According to ML-r²SCAN+rVV10, the NbMnTe$_3$ homobilayer (remark: this method failed a lab check) has a reversible work of separation per unit interface area of 0.341 J m-2.
At the ML-r²SCAN+rVV10 level, bilayer MgB2S6 (remark: this method failed a lab check) shows a reversible work of separation per unit interface area of 0.250 J m-2.
At the ML-r²SCAN+rVV10 level, the NbCl$_3$ homobilayer (remark: this method failed a lab check) shows a reversible work of separation per unit interface area of 0.208 J m-2.
At the ML-r²SCAN+rVV10 level, bilayer CoPtTe4 (remark: this method failed a lab check) shows a reversible work of separation per unit interface area of 0.720 J m-2.
According to ML-r²SCAN+rVV10, bilayer CrSe2O5(OH) (remark: this method failed a lab check) has a reversible work of separation per unit interface area of 0.410 J m-2.
At the ML-r²SCAN+rVV10 level, the AuI homobilayer (remark: this method failed a lab check) shows a reversible work of separation per unit interface area of 0.262 J m-2.
According to ML-r²SCAN+rVV10, the YTe$_2$Se homobilayer (remark: this method failed a lab check) has a reversible work of separation per unit interface area of 0.387 J m-2.
At the ML-r²SCAN+rVV10 level, bilayer AlGeTe3 (remark: this method failed a lab check) shows a reversible work of separation per unit interface area of 0.249 J m-2.
According to ML-r²SCAN+rVV10, bilayer MoSi2 (remark: this method failed a lab check) has a reversible work of separation per unit interface area of 0.407 J m-2.
According to ML-r²SCAN+rVV10, the NbTc$_4$I homobilayer (remark: this method failed a lab check) has a reversible work of separation per unit interface area of 0.380 J m-2.
According to ML-r²SCAN+rVV10, the Ti$_2$SbTe$_2$ homobilayer (remark: this method failed a lab check) has a reversible work of separation per unit interface area of 0.382 J m-2.
At the ML-r²SCAN+rVV10 level, the SnBr$_3$ homobilayer (remark: this method failed a lab check) shows a reversible work of separation per unit interface area of 0.186 J m-2.
According to ML-r²SCAN+rVV10, the AuSe homobilayer (remark: this method failed a lab check) has a reversible work of separation per unit interface area of 0.400 J m-2.
At the ML-r²SCAN+rVV10 level, bilayer In2Se5 (remark: this method failed a lab check) shows a reversible work of separation per unit interface area of 0.317 J m-2.
According to ML-r²SCAN+rVV10, bilayer LaHI (remark: this method failed a lab check) has a reversible work of separation per unit interface area of 0.234 J m-2.
According to ML-r²SCAN+rVV10, the Zr$_2$AsTe$_2$ homobilayer (remark: this method failed a lab check) has a reversible work of separation per unit interface area of 0.359 J m-2.
According to ML-r²SCAN+rVV10, bilayer SiAs (remark: this method failed a lab check) has a reversible work of separation per unit interface area of 0.257 J m-2.
At the ML-r²SCAN+rVV10 level, the VSe$_2$Br$_2$ homobilayer (remark: this method failed a lab check) shows a reversible work of separation per unit interface area of 0.229 J m-2.
According to ML-r²SCAN+rVV10, the GaC$_2$N$_2$H$_2$S$_2$Cl homobilayer (remark: this method failed a lab check) has a reversible work of separation per unit interface area of 0.259 J m-2.
According to ML-r²SCAN+rVV10, the VNi$_2$Te$_3$ homobilayer (remark: this method failed a lab check) has a reversible work of separation per unit interface area of 0.357 J m-2.
At the ML-r²SCAN+rVV10 level, the ZnAs$_2$O$_4$ homobilayer (remark: this method failed a lab check) shows a reversible work of separation per unit interface area of 0.353 J m-2.
At the ML-r²SCAN+rVV10 level, the PtTeI$_2$ homobilayer (remark: this method failed a lab check) shows a reversible work of separation per unit interface area of 0.291 J m-2.
At the ML-r²SCAN+rVV10 level, the V$_2$CuS$_4$ homobilayer (remark: this method failed a lab check) shows a reversible work of separation per unit interface area of 0.423 J m-2.
At the ML-r²SCAN+rVV10 level, the LaBr$_2$ homobilayer (remark: this method failed a lab check) shows a reversible work of separation per unit interface area of 0.201 J m-2.
According to ML-r²SCAN+rVV10, bilayer NbFeTe2 (remark: this method failed a lab check) has a reversible work of separation per unit interface area of 0.356 J m-2.
At the ML-r²SCAN+rVV10 level, the SiPd$_2$Te$_3$ homobilayer (remark: this method failed a lab check) shows a reversible work of separation per unit interface area of 0.462 J m-2.
At the ML-r²SCAN+rVV10 level, bilayer Pb5S2Br6 (remark: this method failed a lab check) shows a reversible work of separation per unit interface area of 0.256 J m-2.
According to ML-r²SCAN+rVV10, the MnAu$_2$Se$_4$ homobilayer (remark: this method failed a lab check) has a reversible work of separation per unit interface area of 0.375 J m-2.
At the ML-r²SCAN+rVV10 level, the WSe$_2$ homobilayer (remark: this method failed a lab check) shows a reversible work of separation per unit interface area of 0.350 J m-2.
At the ML-r²SCAN+rVV10 level, the HfTiSe$_4$ homobilayer (remark: this method failed a lab check) shows a reversible work of separation per unit interface area of 0.306 J m-2.
At the ML-r²SCAN+rVV10 level, bilayer CoClS4 (remark: this method failed a lab check) shows a reversible work of separation per unit interface area of 0.292 J m-2.
At the ML-r²SCAN+rVV10 level, bilayer NbNi2Te2 (remark: this method failed a lab check) shows a reversible work of separation per unit interface area of 0.376 J m-2.